Machine-learned estimates follow: all values approximate what the named method would give, and none is a calculation or measurement. Some random noise has been added.

[surrogate HSE06 hybrid DFT] The complex binding energy (neutral defects, energy cost of separating the pair) for the In_Si-Cl_i complex in Si is 1.0 eV.
The surrogate HSE06 hybrid DFT functional places the E_bind (neutral pair from neutral constituents, > 0 is attractive) for a sodium–manganese defect pair (Na_Ge–Mn_i) in α-Ge at 2.2 eV.
For the binding energy (positive if they attract) (between neutral defects) for a defect pair of a substitutional calcium impurity and an interstitial platinum atom in Ge, the surrogate HSE06 hybrid DFT value is 2.0 eV.
In the case of Ca replacing Ge neighboring Pd replacing Si in zincblende SiGe (F-43m, ordered alloy structure), the binding energy of the complex (neutral defects, isolated defects minus complex) from surrogate HSE06 hybrid DFT is about 2.20 eV.
The surrogate HSE06 hybrid DFT result for the complex binding energy for neutral pair from neutral constituents (energy cost of separating the pair) of a Si vacancy defect adjacent to a substitutional Fe impurity at the Ge site in zinc-blende Si$_{0.5}$Ge$_{0.5}$ (F$\bar{4}$3m, #216, an ordered alloy) is about 1.6 eV.
System: a nearest-neighbor Sc_Si–Cr_i pair in zinc blende SiGe (F-43m, atomically ordered alloy); functional: surrogate HSE06 hybrid DFT; binding energy of the complex (positive if bound) for neutral pair from neutral constituents: 1.30 eV.
Our surrogate HSE06 hybrid DFT estimate of the pair binding energy for neutral defects (energy cost of separating the pair) for Ti in an interstitial position next to H in an interstitial position (Ti_i–H_i) in elemental silicon-I is about 1.03 eV.
The predicted interstitial detachment energy (cost of moving the added interstitial far from the cluster, all species neutral) for diamond-cubic germanium containing a single Na interstitial attached to a vacancy with two As on neighbouring lattice sites, using surrogate HSE06 hybrid DFT, is about 1.6 eV.
We report the surrogate HSE06 hybrid DFT E_b (neutral pair from neutral constituents, energy released on pairing) for the (C_Ge–Pt_Ge) defect complex in diamond-cubic Ge as 0.1 eV.
In surrogate HSE06 hybrid DFT, the binding energy for neutral defects (positive if bound) associated with the (Sn_Ge–Mg_Ge) defect complex in diamond-cubic germanium (Fd-3m) is 0.0 eV.
The value we adopt for the surrogate HSE06 hybrid DFT interstitial-to-cluster binding energy of the Au interstitial added to a vacancy whose nearest neighbours include four Bi in silicon-I (remark: all defects neutral) is 1.1 eV.
We consider interstitial Ag held at the vacancy-centred N4V cluster in diamond cubic Si (Fd-3m) (remark: all defects neutral), for which the surrogate HSE06 hybrid DFT binding energy of the added interstitial is 2.1 eV.
With the surrogate HSE06 hybrid DFT functional, the interstitial binding energy (relative to the existing neutral cluster and a distant neutral interstitial, positive if bound) for the defect in diamond cubic Si (Fd-3m) made by adding the N interstitial to the Sn2V cluster works out to 3.14 eV.
For the total association energy (energy released when the vacancy and all dopants come together, all species neutral) for a dopant-vacancy complex of composition Ga3NV in silicon, the surrogate HSE06 hybrid DFT value is 6.1 eV.
For a vacancy with one Si on neighbouring lattice sites in diamond-cubic Ge (Fd-3m) with the Ru interstitial attached (remark: all defects neutral), we find the surrogate HSE06 hybrid DFT interstitial-to-cluster binding energy to be 4.14 eV.
With exchange and correlation described by surrogate HSE06 hybrid DFT, the pairing energy for neutral defects (energy released on pairing) for a Co–Ta defect pair (Co_i–Ta_i) in zinc-blende Si0.5Ge0.5 (alloy with ordered site occupancy) is 0.9 eV.
